# Estimates from a network trained on simulations for real and hypothetical materials

When tetragonal strontium tantalum vanadium oxide (Sr₂TaVO₆) (I4/m) (at 300 kelvin) is calculated with ML-r²SCAN+U, the percentage contribution of tunneling to thermal conductivity is 10.2.
When hexagonal iridium molybdenum sulfide (IrMoS₄) (P6̄2c) (at 300 kelvin) is calculated with ML-r²SCAN, the percentage contribution of tunneling to thermal conductivity is 0.2.
We ran ML-r²SCAN+rVV10 on hexagonal YHSe (P6̄m2) (at 300 kelvin) and found that its percentage contribution of tunneling to thermal conductivity is 0.0.
When Ba3Mg2O9 (R-3c) (at 300 K) is calculated with ML-r²SCAN, the percentage contribution of tunneling to thermal conductivity is 12.2.
We ran ML-r²SCAN on rhombohedral ZnGaON (R3m) (at 300 kelvin) and found that its percentage contribution of tunneling to thermal conductivity is 0.2.
When Y3SbO3 (C2/m) (at 300 K) is calculated with ML-r²SCAN, the percentage contribution of tunneling to thermal conductivity is 13.7.
When tetragonal Ac₄O₄Se₃ (I4/m) (at 300 kelvin) is calculated with ML-r²SCAN, the percentage contribution of tunneling to thermal conductivity is 4.5.
When hexagonal barium rhodium tantalum oxide (Ba₂RhTaO₆) (P6₃/mmc) (at 300 kelvin) is calculated with ML-r²SCAN, the percentage contribution of tunneling to thermal conductivity is 7.6.
We ran ML-r²SCAN+U on tetragonal lithium titanium molybdenum oxide (LiTiMoO₄) (P4₁22) (at 300 kelvin) and found that its percentage contribution of tunneling to thermal conductivity is 4.9.
We ran ML-r²SCAN on SnMnO4 (I41md) (at 300 K) and found that its percentage contribution of tunneling to thermal conductivity is 1.9.
When Zn3O2(CO3) (P2/m) (at 300 K) is calculated with ML-r²SCAN, the percentage contribution of tunneling to thermal conductivity is 20.2.
When monoclinic thallium gadolinium cobalt sulfide (TlGd₂CoS₄) (C2/c) (at 300 kelvin) is calculated with ML-r²SCAN, the percentage contribution of tunneling to thermal conductivity is 20.6.
When monoclinic yttrium iridium oxide (Y₂IrO₆) (P2₁/c) (at 300 kelvin) is calculated with ML-r²SCAN, the percentage contribution of tunneling to thermal conductivity is 8.8.
We ran ML-r²SCAN on orthorhombic barium bismuth oxide (Ba₂Bi₂O₅) (Pnma) (at 300 kelvin) and found that its percentage contribution of tunneling to thermal conductivity is 15.3.
When orthorhombic CuBS₂ (Pca2₁) (at 300 kelvin) is calculated with ML-r²SCAN, the percentage contribution of tunneling to thermal conductivity is 2.3.
We ran ML-r²SCAN+U on monoclinic sodium manganese oxide (Na₂MnO₂) (C2/c) (at 300 kelvin) and found that its percentage contribution of tunneling to thermal conductivity is 11.3.
When monoclinic InAlSeS₂ (Cc) (at 300 kelvin) is calculated with ML-r²SCAN, the percentage contribution of tunneling to thermal conductivity is 1.9.
We ran ML-r²SCAN on orthorhombic Sr₄Al₃VSb₂O₁₄ (P2₁2₁2) (at 300 kelvin) and found that its percentage contribution of tunneling to thermal conductivity is 29.3.
When defect stannite HgGa₂S₄ (at 300 kelvin) is calculated with ML-r²SCAN+rVV10, the percentage contribution of tunneling to thermal conductivity is 2.5.
When cubic Ba₈Nd₂Ta₃Al₉O₃₂ (Fm3̄m) (at 300 kelvin) is calculated with ML-r²SCAN, the percentage contribution of tunneling to thermal conductivity is 15.7.
We ran ML-r²SCAN on triclinic calcium vanadium nitride (Ca₂VN₃) (P1̄) (at 300 kelvin) and found that its percentage contribution of tunneling to thermal conductivity is 14.6.
We ran ML-r²SCAN on La3V4FeTcN2O11 (Cm) (at 300 K) and found that its percentage contribution of tunneling to thermal conductivity is 10.3.
We ran ML-r²SCAN on triclinic Rb₂Mg₄Mn₃PbF₂₄ (P1̄) (at 300 kelvin) and found that its percentage contribution of tunneling to thermal conductivity is 34.5.
We ran ML-r²SCAN+U on orthorhombic zinc nickel palladium oxide (ZnNiPd₂O₆) (Cmmm) (at 300 kelvin) and found that its percentage contribution of tunneling to thermal conductivity is 1.6.